Wherever a method is named below, the value is a machine-learned estimate of what it would give, not a calculation or measurement. Some random noise has been added.

The predicted binding energy Eb (> 0 is attractive) for neutral defects for In on Si's site next to Li on Si's site in zinc-blende SiGe (F-43m, an ordered alloy), using estimated HSE06, is 0.8 eV.
The estimated HSE06 result for the complex binding energy (neutral defects, positive if bound) of Mo on Si's site next to Ru on Si's site in diamond cubic Si (Fd-3m) is about 1.03 eV.
With the estimated HSE06 functional, the E_bind (energy released on pairing) for neutral pair from neutral constituents for the complex formed by hafnium on a lattice site and oxygen on a lattice site in diamond cubic Si works out to 2.8 eV.
The table lists the estimated HSE06 incremental interstitial binding energy for a vacancy whose nearest neighbours include one Al in diamond cubic Si after capturing B at an interstitial site (remark: all defects neutral) as 6.29 eV.
Based on estimated HSE06, the binding energy Eb for neutral pair from neutral constituents (> 0 is attractive) for a pair made of La at a substitutional site and an interstitial Ta atom in Si is estimated at 2.9 eV.
Note that the estimated HSE06 binding energy E<sub>b</sub> for neutral pair from neutral constituents (positive = bound) for a complex of a Cr interstitial defect and Sb substituting for Si in zinc-blende SiGe (chemically ordered alloy) is -0.1 eV.
If estimated HSE06 is used for substitutional barium next to substitutional magnesium (BaGe–MgGe) in Ge, the resulting binding energy (positive if they attract) (between neutral defects) is 2.0 eV.
In the case of Bi on Ge's site next to Br on Ge's site in diamond-cubic Ge (Fd-3m), the E_bind (isolated defects minus complex) for neutral defects from estimated HSE06 is 1.43 eV.
